Output of a DFT surrogate for known or invented materials (not calculations)

AgMg$_2$GaTe$_4$ [#121], H interstitial; ML-r²SCAN+rVV10, against HSE06's band edges; defect's deepest level, from the nearer band edge: 1.03 eV
Ba2InSbO6 [Fm-3m], K on Ba's site; ML-r²SCAN, against HSE06's band edges; defect's deepest level, from the nearer band edge: 0.52 eV
Sr$_2$InTaO$_6$ [#225], Rb replacing Sr; ML-r²SCAN, against HSE06's band edges; defect's deepest level, from the nearer band edge: 0.72 eV
NaZn$_3$AlS$_5$ [#5], P replacing S; ML-r²SCAN+rVV10, against HSE06's band edges; defect's deepest level, from the nearer band edge: 1.35 eV
GaAl$_4$Sb$_5$ [#44], H interstitial; ML-r²SCAN+rVV10, against HSE06's band edges; defect's deepest level, from the nearer band edge: 0.51 eV
SnGeO$_4$ [#65], vanadium replacing Ge; ML-r²SCAN, against HSE06's band edges; defect's deepest level, from the nearer band edge: 1.18 eV
scandium tantalate (ScTaO$_4$) [#13], B interstitial; ML-r²SCAN, against HSE06's band edges; defect's deepest level, from the nearer band edge: 1.46 eV
Al$_4$Sb$_2$Te$_2$Se [#36], Mg replacing Al; ML-r²SCAN+rVV10, against HSE06's band edges; defect's deepest level, from the nearer band edge: 0.422 eV
ZnY$_2$SnO$_6$ [#146], Zn-on-Sn antisite; ML-r²SCAN, against HSE06's band edges; defect's deepest level, from the nearer band edge: 1.74 eV
Mg$_4$PoTe$_3$ [#31], H interstitial; ML-r²SCAN, against HSE06's band edges; defect's deepest level, from the nearer band edge: 1.15 eV
Mg$_2$Ti$_3$O$_8$ [#186], Pt replacing Ti; ML-r²SCAN, against HSE06's band edges; defect's deepest level, from the nearer band edge: 1.34 eV
Hf3Pd4Sb4 [I-42m], interstitial Na; ML-r²SCAN+rVV10, against HSE06's band edges; defect's deepest level, from the nearer band edge: 0.103 eV
BeSiAs$_2$ [#33], H interstitial; ML-r²SCAN, against HSE06's band edges; defect's deepest level, from the nearer band edge: 0.65 eV
Cu$_2$GeTeS$_2$ [#44], Ti replacing Cu; ML-r²SCAN, against HSE06's band edges; defect's deepest level, from the nearer band edge: 0.341 eV
As$_8$S$_9$ [#13], P replacing S; ML-r²SCAN+rVV10, against HSE06's band edges; defect's deepest level, from the nearer band edge: 1.05 eV
SrLaAlHfO$_6$ [#146], Ni interstitial; ML-r²SCAN, against HSE06's band edges; defect's deepest level, from the nearer band edge: 2.75 eV
Sr$_2$AsN$_3$ [#36], H interstitial; ML-r²SCAN, against HSE06's band edges; defect's deepest level, from the nearer band edge: 0.88 eV
C$_{12}$H$_{11}$N$_3$O$_2$ [#2], K replacing O; ML-r²SCAN+rVV10, against HSE06's band edges; defect's deepest level, from the nearer band edge: 1.36 eV
molybdenum diselenide (MoSe$_2$) [#160], Rb interstitial; ML-r²SCAN+rVV10, against HSE06's band edges; defect's deepest level, from the nearer band edge: 0.325 eV
Dy$_2$Se$_2$S [#71], F interstitial; ML-r²SCAN+rVV10, against HSE06's band edges (remark: 4f levels left out); defect's deepest level, from the nearer band edge: 0.437 eV
Bi$_{12}$SnO$_{20}$ [#197], F interstitial; ML-r²SCAN, against HSE06's band edges; defect's deepest level, from the nearer band edge: 0.89 eV
Ba$_3$Y$_2$O$_6$ [#139], Cu interstitial; ML-r²SCAN, against HSE06's band edges; defect's deepest level, from the nearer band edge: 1.16 eV
Sr$_5$GeP$_2$ [#14], Ag replacing Ge; ML-r²SCAN, against HSE06's band edges; defect's deepest level, from the nearer band edge: 0.356 eV
lanthanum tantalate (LaTaO$_4$) [#14], W replacing Ta; ML-r²SCAN, against HSE06's band edges; defect's deepest level, from the nearer band edge: 1.25 eV